Surrogate-model predictions

formula & method & remark & result \\
\hline
K(110) in contact with SrF2(110) & ML-r2SCAN+rVV10 & this method failed a lab check: a work of adhesion's change between two substrates & work of separation (WoS) 0.32 J/m^2 \\
cubic Al(111)/cubic TmIn3(111) stack & ML-r2SCAN+rVV10 & - & work of interfacial separation 1.58 J/m^2 \\
hexagonal YCo5(0001)/cubic LaB6(111) stack & ML-r2SCAN+rVV10 & - & work of interfacial separation 2.91 J/m^2 \\
Fm-3m InTe(100) on Fd-3m Si(100) & ML-r2SCAN+rVV10 & this method failed a lab check: work of separation & work of interfacial separation 1.24 J/m^2 \\
cubic Pt(111)/cubic Na2S(111) stack & ML-r2SCAN+rVV10 & this method failed a lab check: work of separation & work of interfacial separation 0.75 J/m^2 \\
Li(110) in contact with Ta-terminated Ta2AlC(0001) & ML-r2SCAN+rVV10 & this method has passed no lab check, and failed one on pairs that react & work of separation (WoS) 2.31 J/m^2 \\
Fm-3m LaH2(110) on Cmcm AgCuS(010) & ML-r2SCAN+rVV10 & this method failed a lab check: work of separation & work of interfacial separation 1.51 J/m^2 \\
tetragonal YSi2(001)/cubic ScS(100) stack & ML-r2SCAN+rVV10 & - & work of interfacial separation 1.21 J/m^2 \\
hexagonal Sr(0001)/rhombohedral NaScO2(10-14) stack & ML-r2SCAN+rVV10 & this method failed a lab check: work of separation & work of interfacial separation 0.41 J/m^2 \\
rhombohedral NaN3(01-12)/orthorhombic Pb2OClF(010) stack & ML-r2SCAN+rVV10 & - & work of interfacial separation 0.27 J/m^2 \\
orthorhombic Nb2B3(010)/cubic CdTe(100) stack & ML-r2SCAN+rVV10 & this method failed a lab check: work of separation & work of interfacial separation 2.07 J/m^2 \\
orthorhombic InS(010)/trigonal CaMg2Sb2(0001) stack & ML-r2SCAN+rVV10 & - & work of interfacial separation 0.9 J/m^2 \\
Li(110) in contact with YAlO3(010) & ML-r2SCAN+rVV10 & this method failed a lab check: a work of adhesion's change between two substrates & work of separation (WoS) 2.96 J/m^2 \\
Zr(0001) in contact with SrMoO4(001) & ML-r2SCAN+rVV10 & this method failed a lab check: a work of adhesion's change between two substrates & work of separation (WoS) 2.2 J/m^2 \\
hexagonal Zr(10-10)/trigonal CaCd2P2(10-11) stack & ML-r2SCAN+rVV10 & this method failed a lab check: work of separation & work of interfacial separation 2.18 J/m^2 \\
hexagonal InGaO3(0001)/orthorhombic SrZrO3(001) stack & ML-r2SCAN+rVV10 & - & work of interfacial separation 1.8 J/m^2 \\
R-3m CuAlO2(01-12) on I4/m Ga2Te5(121) & ML-r2SCAN+rVV10 & - & work of interfacial separation 0.54 J/m^2 \\
cubic SmRh(111)/hexagonal WC(10-11) stack & ML-r2SCAN+rVV10 & - & work of interfacial separation 3.69 J/m^2 \\
P6/mmm VB2(10-12) on Pm-3m YAg(100) & ML-r2SCAN+rVV10 & - & work of interfacial separation 3.68 J/m^2 \\
rhombohedral NaLuS2(10-14)/cubic Cu3NbS4(100) stack & ML-r2SCAN+rVV10 & - & work of interfacial separation 0.93 J/m^2 \\
I4/m Ti5Te4(110) on P4mm BaTiO3(210) & ML-r2SCAN+rVV10 & this method failed a lab check: work of separation & work of interfacial separation 1.23 J/m^2 \\
Cu3Au(111) on LiTaO3(10−10) (lithium niobate structure) & ML-r2SCAN+rVV10 & this method failed a lab check: a work of adhesion's change between two substrates & work of separation (WoS) 0.85 J/m^2 \\
cubic TiCoSb(110)/tetragonal PbTiO3(100) stack & ML-r2SCAN+rVV10 & - & work of interfacial separation 1.73 J/m^2 \\
cubic Ta(110)/cubic ZnAl2O4(110) stack & ML-r2SCAN+rVV10 & this method failed a lab check: work of separation & work of interfacial separation 2.3 J/m^2 \\